# Approximate values from a learned model for real and hypothetical materials (not simulated directly)

| compound | symmetry | method | result |
|---|---|---|---|
| La5AuZn4 | P4/mmm | ML-r²SCAN | σ_abs/V for a small spherical nanoparticle in water at λ = 700–1350 nm 5.18 μm²/μm³ |
| SrPdCr2O8 | P-3 | ML-r²SCAN shifted to the HSE06 gap | index of refraction n for 589 nm light 2.48 |
| Pd₇Sn₂NiGa₄Sr₂ | Pbam, no. 55 | ML-r²SCAN | interband ε2 at 3 eV 8.1 |
| W₂CTe₂ | P3̄m1, no. 164 | ML-r²SCAN | net spin moment 0.000 Bohr magnetons per atom |